{"compound": "stack with a mixed oxide of radium (75%) and technetium (25%) between amorphous SiO2 and amorphous HfO2", "method": "ML-r2SCAN", "remark": "a learned potential made the glass; this method failed a lab check; the HfO2 is largely crystalline", "ΔVth [V]": -0.968}
{"compound": "amorphous SiO2/HfO2 interface with 3.6×10¹⁴ actinium atoms per cm² added as an oxide layer", "method": "ML-r2SCAN", "remark": "a learned potential made the glass; this method failed a lab check; the HfO2 is largely crystalline", "ΔVth [V]": -0.599}